Machine-learning estimates, not calculations

Task: estimate the ML-HSE06 result for a pair made of the iron interstitial and a germanium-for-molybdenum substitution (Fe_i–Ge_Mo) in 2H-molybdenum disulphide (P63/mmc, No. 194).
Answer: E_bind for Ge_Mo^1- + Fe_i^2+ → (Ge_Mo–Fe_i)^1+ (positive means attraction) 1.29 eV

Q: What does surrogate HSE06 give for a pair made of a barium-for-silicon substitution and a boron-for-germanium substitution (BaSi–BGe) in zinc-blende SiGe (an ordered alloy)?
A: The E_bind for B_Ge^1- + Ba_Si^0 → (B_Ge–Ba_Si)^1- (positive means attraction) is 0.86 eV.